Within ML-r2SCAN+rVV10, the V$_{\mathrm{Se}}^{0}$ defect in Ca$_{6}$La$_{2}$Y$_{4}$Se$_{10}$S$_{5}$ in #25 (Se-rich) is found to have an E$_{form}$ of 4.57 eV.
zirconium(IV) nitride in #176 was studied in ML-r2SCAN, where its modulus of rigidity (G) equals 55 GPa.